Estimates from a network trained on simulations for materials that may not exist

ML-r2SCAN+rVV10 with HSE06 band edges gives substitutional F on the S site in triclinic NbS3 (space group P-1) (remark: further charges may be stable) a trap level Et − Ev (+/0) of 0.36 eV.
ML-HSE06 gives substitutional Zr on the Y site in rhombohedral UY6O12 (space group R-3) (remark: further charges may be stable) a trap level Et − Ev (+/0) of 2.72 eV.
ML-HSE06 predicts that La vacancy in LaGa3O6 (space group Ia-3) (remark: further charges may be stable) has a trap level Et − Ev (+/0) of 1.33 eV.
ML-r2SCAN+rVV10 with HSE06 band edges gives Si on Ga's site in CuGa2AsTe2 (space group I-4m2) (remark: further charges may be stable) a trap level Et − Ev (+/0) of 0.92 eV.